Machine-learning estimates, not calculations

ML-predicted r²SCAN+rVV10 predicts that P63/mmc Ti3Al(10-10) on Pbcn FeAl3Si2(100) has an ideal work of separation of 3.45 J m-2.
ML-predicted r²SCAN+rVV10 predicts that Fe(110) on MgAl2O4(001) (spinel structure) (remark: this method failed a lab check: a work of adhesion's change between two substrates) has an ideal work of separation of 1.08 J m-2.